Values estimated by a neural network for possibly hypothetical materials (not first-principles results):

Task: estimate the ML-r2SCAN+rVV10 result for R-3m PdCoO2(01-12) on P-4m2 AlGaAs2(112) [zincblende (110)] (remark: this method failed a lab check).
Answer: work of separation 1.3 J/m²

Task: estimate the ML-r2SCAN+rVV10 with HSE06 band edges result for monolayer MoS2 on NbS2 (remark: this method failed a lab check).
Answer: electron barrier 1.7 eV

Task: estimate the ML-r2SCAN meta-GGA result for OsV on amorphous ZrO2 (remark: a learned potential made the glass; this method failed a lab check).
Answer: effective work function 4.2 eV

Q: What does ML-r2SCAN+U give for SrMn(BO3)2 [R-3]?
A: The mean electron mass is 6 m_e.

Q: What does ML-r2SCAN meta-GGA give for orthorhombic ZnCa [Pnma, no. 62]?
A: The estimated band gap is 0.0 eV.

Task: estimate the ML-r2SCAN+rVV10 with HSE06 band edges result for KSmS₂(0001) grown on BaZnO₂(011̄2) (remark: 4f levels left out).
Answer: valence offset (film less substrate) 1.2 eV

Task: estimate the ML-r2SCAN+rVV10 result for NiPd8Pt8Au [I4/mmm].
Answer: estimated band gap 0.0 eV

Task: estimate the ML-r2SCAN meta-GGA result for Ca2As6Be [Fm-3m].
Answer: phonon-limited resistivity at 300 K 44 μΩ cm

Task: estimate the ML model of a dielectric-dependent hybrid + spin-orbit coupling result for KₓNa₁₋ₓTaO₃ (x = 0.5)/CaZrₓTi₁₋ₓO₃ (x = 0.5), pseudomorphic on SrSn₀.₅Ti₀.₅O₃(001) (remark: this method failed a lab check).
Answer: hole barrier from the first layer into the second 0.1 eV

Q: What does ML-r2SCAN meta-GGA give for hexagonal Cl₃CuMgPtAl₃ [P6̄, no. 174]?
A: The shear modulus is 15 GPa.

Task: estimate the ML-r2SCAN+rVV10 result for K3Li3In2P4 [Ibam].
Answer: shear modulus 21 GPa

Q: What does ML-r2SCAN meta-GGA give for a monoclinic Zn₃CuSb₂O₂(201̄) slab [C2, no. 5]?
A: The surface energy is 0.4 J/m2.

Q: What does ML-DFT (PBEsol) give for orthorhombic Ag(C₅H₅N)(SCN) [P2₁2₁2₁, no. 19] (remark: without LO-TO splitting)?
A: The top optical phonon is 3288 cm-1.

Task: estimate the ML-r2SCAN+rVV10 result for amorphous GeSbTe (atomic ratio Ge:Sb:Te = 33:30:37) (remark: a learned potential made the glass).
Answer: density 5.7 g/cm³

Q: What does ML-r2SCAN+U give for Cs2LiNiF6 [C2/m] (at 300 K)?
A: The isotopically pure lattice thermal conductivity is 1.2 W/(m K).

Task: estimate the ML-r2SCAN with HSE06 band edges result for SrGe on top of c-BN(001) (remark: this method failed a lab check).
Answer: electron barrier 2.8 eV

Q: What does ML-r2SCAN+rVV10 give for amorphous Ba₄₀.₈Si₆.₁O₅₃.₁ (remark: a learned potential made the glass)?
A: The density is 5.4 g/cm³.

Task: estimate the ML-r2SCAN with HSE06 band edges result for Si on P's site in SrPdP2O7 [Imma] (in the growth that favours it most) (remark: further charges may be stable).
Answer: formation energy with Fermi level in mid gap 1.1 eV

Q: What does ML-HSE06 hybrid DFT give for interstitial H in cubic VCu₃Se₄ [P4̄3m, no. 215] (remark: further charges may be stable)?
A: The transition level above valence band (+1/0) is 0.3 eV.

Q: What does ML-r2SCAN meta-GGA give for one tantalum and one silicon atom with their lattice sites swapped in monoclinic TaSi [C2/c, no. 15] (charge: 0)?
A: The energy to exchange two nearby atoms is 4.5 eV.

Q: What does ML-DFT (PBEsol) give for orthorhombic Au₂Zr₃La₆C₂N₃ [Pnma, no. 62]?
A: The phonon-limited resistivity at 300 K is 124 μΩ cm.

Task: estimate the ML-r2SCAN meta-GGA result for a triclinic HfScSb₂As₂Pd₂(114) slab [P1, no. 1].
Answer: work function 4.6 eV

Q: What does ML-HSE06 + spin-orbit coupling give for Si₁₋ₓGeₓ (x = 0.3125)/Si₁₋ₓGeₓ (x = 0.8125), pseudomorphic on GaP(001) (remark: this method failed a lab check)?
A: The hole barrier from the first layer into the second is -0.5 eV.

Task: estimate the ML-r2SCAN with HSE06 band edges result for a substitutional Sb impurity at the Sn site in monoclinic SnCdCu₂Se₂S₂ [C2, no. 5] (under the most favorable growth conditions for the defect) (remark: further charges may be stable).
Answer: formation energy with Fermi level in mid gap 0.7 eV